Properties predicted by machine learning for possibly hypothetical materials (not calculations).

Q: What does ML-r2SCAN give for Cs₃GaH₅ (space group P4/mbm, tetragonal)?
A: The max. polar LO freq. is 1521 cm^-1.

Task: estimate the ML-r2SCAN result for TaNb₃Mo₈ (space group Immm, orthorhombic).
Answer: R at λ = 550 nm 57.6 %

Q: What does ML-r2SCAN give for Rb₃YIn₂S₆ (space group C2/m, monoclinic)?
A: The predicted smallest direct gap is 2.59 eV.

Task: estimate the ML-r²SCAN+rVV10 result for RbPuBr₆ (space group R3̄, rhombohedral).
Answer: in-plane (ab) hole effective mass 5.2 m₀